Formula, Space group, Theory, Remark, Result
"Ta3Os/a-Al2O3, interfacial oxygen 2 nm⁻²", -, ML-r²SCAN, a learned potential made the glass; this method failed a lab check, metal gate effective work function 4.0 eV
Mg3SnO4, Pm-3m, ML-r²SCAN, -, predicted bandgap energy 0.3 eV
SrSnO3/Ba0.5Sr0.5Zr0.75Sn0.25O3 interface (substrate: PbHfO3(001)), -, an ML model of a dielectric-dependent hybrid with spin–orbit coupling, this method failed a lab check, conduction band lineup (Ba0.5Sr0.5Zr0.75Sn0.25O3 measured from SrSnO3) 2.1 eV
ScPd14In, P4/mmm, ML-r²SCAN, -, plasma frequency ω_p 4.1 eV